Estimates for ideal, clean interfaces

formula	method	remark	interfacial work of separation [J/m^2]
tetragonal HgCdTe<sub>2</sub> (100) [zincblende (110)] covered by cubic Nb<sub>3</sub>Sn (110)	surrogate r2SCAN+rVV10	this method failed a lab check: work of separation	2.52
ε-Ni<sub>3</sub>N (11-21) covered by cubic YIr<sub>2</sub> (110)	surrogate r2SCAN+rVV10	-	3.76
Ccce AuSn4(001) on R-3 YI3(0001)	surrogate r2SCAN+rVV10	this method failed a lab check: work of separation	0.22
hexagonal V<sub>2</sub>AlC (0001) covered by cubic NiAl (110)	surrogate r2SCAN+rVV10	-	4.45
cubic TiIr<sub>3</sub> (110) covered by hexagonal Mg (0001)	surrogate r2SCAN+rVV10	-	3.77
orthorhombic Ag<sub>3</sub>Sn (100) covered by body-centered cubic Li (100)	surrogate r2SCAN+rVV10	-	1.56
Sn (100) on top of Ti<sub>5</sub>Si<sub>3</sub> (10−10)	surrogate r2SCAN+rVV10	this method has passed no lab check, and failed one on pairs that react	1.97
cubic KMgF<sub>3</sub> (100) covered by cubic ScPt (111)	surrogate r2SCAN+rVV10	this method failed a lab check: work of separation	1.1
CoAl (110) on top of PbO (001)	surrogate r2SCAN+rVV10	this method failed a lab check: a work of adhesion's change between two substrates	0.75
orthorhombic P<sub>2</sub>O<sub>5</sub> (100) covered by cubic V<sub>3</sub>Sn (100)	surrogate r2SCAN+rVV10	this method failed a lab check: work of separation	0.76
cubic CuI (111)B covered by trigonal La<sub>2</sub>O<sub>2</sub>Se (0001)	surrogate r2SCAN+rVV10	-	0.54
Fm-3m Ag(100) on Pnma SrZnO2(100)	surrogate r2SCAN+rVV10	this method failed a lab check: work of separation	0.7
L12 PaIr<sub>3</sub> (100) covered by face-centered cubic Pt (111)	surrogate r2SCAN+rVV10	-	4.8
Fd-3m LaRu2(110) on F-43m CdSe(110)	surrogate r2SCAN+rVV10	this method failed a lab check: work of separation	1.75
MgCu2-type ScNi<sub>2</sub> (110) covered by hexagonal VP (10-10)	surrogate r2SCAN+rVV10	-	3.58
Fe (110) on top of PtSi (011)	surrogate r2SCAN+rVV10	this method has passed no lab check, and failed one on pairs that react	3.36